Estimates, from a fitted model

ML-estimated modulus of compression [gigapascals]:
Sn0.7O0.3 | 42.1
As4Br2O5 | 17.6
Lu0.94Yb0.06Cl3 | 21.5
rhombohedral Ga1 H6 N3 (No. 148) | 24.8
Bi1 Eu3 H3 In1 O9 | 108
Co4 K1 Sb12 | 86
In0.32Al0.48Co6.32W0.88 | 205
tetragonal Ni2 P2 Pr1 (No. 139) | 114